Surrogate-model predictions

| Crystal | Case | Functional | Association energy (neutral pair from neutral constituents, energy cost of separating the pair) [eV] |
|---|---|---|---|
| zinc-blende SiGe | Zn_Si-Sn_Si pair, ordered arrangement of the alloy atoms | estimated HSE | 0.1 |